Estimated by a model fitted to DFT

## HfO2 (Pca21), As in interstitial configuration in the +3 charge state, polar orthorhombic
ML-HSE06 results
kinetic barrier to long-range diffusion: 2.17 eV